Machine-learning estimates, not calculations

Crystal; Symmetry; Case; Method; Remark; Result
wurtzite ZnO; P63mc; N at an interstitial site in the first coordination shell of the H_i defect; ML-predicted HSE06; -; energy gain upon H_i(+1) + N_i(+1) → H_i–N_i(+2) -0.03 eV
4H-SiC; -; complex of N replacing a C atom and Sn replacing a Si atom; ML-estimated HSE06; shallow levels aren't counted; +1/-1 level, VBM-referenced 2.95 eV